None of the values below was calculated or measured; each is a machine-learned estimate of what the named method would yield. Some random noise has been added.

Within ML-estimated r2SCAN, the work of separation after relaxation for NiAl(110) bonded to β-YF3-type YF3(010) with 10.8 Zr atoms per square nanometre in between (remark: not checked against measurements) comes to 0.84 J/m2.
For the work of separation (relaxed separated slabs minus the joined interface, per unit area, with the impurity on its preferred side) for a layer of Ag(001) on a substrate of SnO2(101) (rutile structure) with 4.9 atoms of F per square nanometre sandwiched between them (remark: not checked against measurements), the ML-estimated r2SCAN value is 1.3 J/m2.
This section concerns La(001)/B-ended aluminium diboride-type TiB2(0001) with 3.2e14 S atoms per square centimetre between film and substrate (remark: this method has passed no lab check, and failed one on pairs that react), whose interfacial work of separation in ML-estimated r2SCAN+rVV10 is 4.2 J/m².
[ML-estimated r2SCAN+rVV10] The relaxed separation work (lower of the values for leaving the impurity on the film or on the substrate) for the Re(0001)-on-Ta-ended Ta2B(001) (CuAl2 structure) interface carrying 6.0e14 Cr atoms per square centimetre (remark: this method has passed no lab check, and failed one on pairs that react) is 4.6 J/m2.
[ML-estimated r2SCAN] The relaxed work of separation (cost per unit area of detaching the film, with the impurity on the more favourable face) for Sn(100) on W-ended CuAl2-type W2B(001) with 7.6 N atoms per square nanometre trapped beneath the film (remark: not checked against measurements) is 1.01 J/m².
If you need the impurity-modified work of separation for a layer of Nb(110) on a substrate of HfO2(-111) (baddeleyite structure) with 5.7 N atoms per square nanometre sandwiched between them (remark: this method failed a lab check: a work of adhesion's change between two substrates), ML-estimated r2SCAN+rVV10 gives 1.8 J/m².
ML-estimated r2SCAN work of separation (relaxed separated slabs minus the joined interface, per unit area, with the impurity on its preferred side) for a layer of Hf(0001) on a substrate of CoSi(001) (FeSi structure) with a sheet density of 1.1e15 C atoms per cm² sandwiched between them (remark: not checked against measurements): 1.4 J/m2.
Applied to Ni2Si(210) (Co2Si structure) coated with In(101), with Al at an areal density of 8.1 nm^-2 at the boundary (remark: not checked against measurements), ML-estimated r2SCAN gives the separation energy per unit area (after relaxation, impurity kept on the side that minimizes the energy) as 1.3 J/m².
Note that the ML-estimated r2SCAN+rVV10 work of separation for Pt(111) bonded to rutile-type TiO2(110) with 11.8 O atoms per square nanometre in between (remark: this method failed a lab check: a work of adhesion's change between two substrates) is about 0.7 J/m2.
Note on an interface holding F at 1 monolayer coverage between Sb(0001) and TaN-ended Ta2N(-12-11) (ε-Fe2N structure) (remark: not checked against measurements): film-substrate work of separation (including relaxation, with the impurity remaining on the surface where it is more stable) with ML-estimated r2SCAN is about 0.3 J/m².
We report the ML-estimated r2SCAN+rVV10 work of adhesion (energy per area to part the interface into relaxed surfaces, leaving the impurity where the energy is lower) for a layer of CuAu(101) on a substrate of TiSi2(010) (C49 structure) with 5.6 atoms/nm² of Cl sandwiched between them (remark: this method has passed no lab check, and failed one on pairs that react) as 0.9 J/m2.
Here the work of separation (relaxed, with the impurity staying on whichever surface gives the lower energy) for Ag(111)/Fe2P-type Pd2Si(10-11) with 1/4 ML of S between film and substrate (remark: not checked against measurements) is given by ML-estimated r2SCAN as 1.2 J/m².
The ML-estimated r2SCAN data give the relaxed work of separation (impurity left on the energetically preferred surface) for Ag(001) on W2C(111) (ζ-Fe2N structure) with N at 1/4 monolayer coverage between them (remark: not checked against measurements) as 1.2 J/m².
The ML-estimated r2SCAN+rVV10 number for the relaxed separation energy per unit area of In(101)/C-ended ζ-Fe2N-type W2C(110) with 0.56 ML of B between film and substrate (remark: this method has passed no lab check, and failed one on pairs that react) is 1.4 J/m2.
Note on the interface between Ir(001) and Pd2Si(10-11) (Fe2P structure) containing a sheet density of 9.4e14 S atoms per cm² (remark: this method has passed no lab check, and failed one on pairs that react): interfacial work of separation with ML-estimated r2SCAN+rVV10 is 1.0 J/m².
ML-estimated r2SCAN+rVV10 relaxed separation work (lower of the values for leaving the impurity on the film or on the substrate) for the Cr(110)/Ta-ended tungsten carbide-type TaN(0001) boundary decorated with Cl at 0.42 monolayer coverage (remark: this method has passed no lab check, and failed one on pairs that react): 0.7 J/m2.
